ML-DFT-r2SCAN predicts that BiNb4O5F (space group P4/mmm) has a formation energy of -2.25 eV/atom.